zinc cobalt selenide ZnCo2Se4 [C2/m] / ML-r2SCAN+rVV10 / predicted Eg 0.00 eV